Note: every value here is a machine-learned estimate of the named method's result; none was calculated or measured. Some random noise has been added.

Modelling a Ca–Ge defect pair (CaZr–GeZr) in zircon (ZrSiO4) with estimated HSE06, one finds that the pairing energy for neutral pair from neutral constituents (positive if bound) is about 0.6 eV.
With the estimated HSE06 functional, the E_bind (neutral pair from neutral constituents, positive means attraction) for a nearest-neighbor O_As–Pt_i pair in CuAu-type In0.5Ga0.5As (compositionally ordered alloy) works out to 1.0 eV.
In the estimated HSE06 description of the (Si_Sc + F_O) complex in cubic scandium sesquioxide, the binding energy (positive if they attract) (between neutral defects) is 0.8 eV.
As for the Pd-Au pair (Pdᵢ–Auᵢ) in quartz-type germania, the binding energy E_b (> 0 is attractive) for neutral pair from neutral constituents with estimated HSE06 comes out at about 3.03 eV.
Based on estimated HSE06, the E_bind for neutral defects (energy released on pairing) for interstitial C next to interstitial Zr in 3C-SiC (F-43m) is estimated at 2.66 eV.
Question: For the Crᵢ–Cl_O pair in rutile (titanium dioxide), what is the E_bind for neutral defects (energy released on pairing) in estimated HSE06? Answer: 0.0 eV.
Note on Mg on Ga's site next to interstitial Mo in CuAu-I ordered InGaAs2 (P-4m2, an ordered alloy): binding energy Eb (energy cost of separating the pair) for neutral defects with estimated HSE06 is about 1.01 eV.
Next is interstitial Nb next to interstitial Ni in rutile GeO2 (P42/mnm), where estimated HSE06 puts the binding energy (positive if they attract) (between neutral defects) at 0.98 eV.
For the E<sub>bind</sub> (neutral pair from neutral constituents, positive means attraction) of a Li<sub>W</sub>-Cu<sub>i</sub> pair in 2H-WS<sub>2</sub> (P6<sub>3</sub>/mmc), estimated HSE06 yields 2.0 eV.
System: the first-neighbour pair formed by one Ta atom adsorbed on the sheet and a single F adatom in 1L-WSe2; functional: estimated HSE06; binding energy (energy released when two neutral defects form a neutral pair): 3.3 eV.
If you need the binding energy of the complex for neutral pair from neutral constituents (energy cost of separating the pair) for the Sr-P pair (SrW–PS) in 2H-WS2, estimated HSE06 gives 0.2 eV.
Note that the estimated HSE06 binding energy (energy cost of separating the pair) for neutral defects for a vacancy of Y next to Pt on Y's site in cubic Y2O3 (Ia-3) is 1.5 eV.
Note that the estimated HSE06 association energy (neutral pair from neutral constituents, energy cost of separating the pair) for a pair made of N at an interstitial site and Cu at an interstitial site in CuAu-type InGaAs2 (ordered alloy) is about 1.4 eV.
The estimated HSE06 prediction for the neutral-state binding energy of a complex of the W monovacancy and one Zr atom in place of a host W atom at nearest-neighbour separation in 1L-WSe2 is 0.6 eV.
Evaluating the E<sub>b</sub> (neutral defects, isolated defects minus complex) for a Si–F defect pair (Si<sub>O</sub>–F<sub>O</sub>) in bixbyite In<sub>2</sub>O<sub>3</sub> with estimated HSE06 gives 0.5 eV.
Applied to a complex of N-site Cl and the O interstitial in h-BN, estimated HSE06 gives the complex binding energy (neutral defects, energy cost of separating the pair) as 7.99 eV.
Estimated HSE06 | Sc on Al's site next to Se on O's site in theta-Al2O3 (C2/m) | association energy (positive if bound) for neutral defects | about 0.0 eV
Estimated HSE06 | a complex of Si substituting for Se and an extra Hf atom on the monolayer at nearest-neighbour separation in 1L-WSe2 | pair dissociation energy (energy needed to split the neutral pair into isolated neutral defects) | 1.0 eV
